ML estimates for possibly hypothetical materials (not simulated directly)

When Ba2Pt2Al (0 0 1) (Pnma) is calculated with ML-RPBE, the H adsorption energy (RPBE) is -0.3 eV.